Estimates, from a fitted model

Columns: ML-estimated zero-frequency dielectric constant; ML-estimated thermal conductivity [W/(cm K)]
Sm3Ge2BrO8: 13 0.021
Ca2CoSi2S7: 11 0.015
ZnCd2Ge2O7: 10 0.032
Ba0.5Ca0.5ZrO3: 46 0.034
BaTi2PbO6: 330 0.023
Zr0.96Hf0.04Br2.87: 8 0.011
YNa2TaBr2O10: 11 0.011
Si0.71Ho0.29O1.943: 7.3 0.034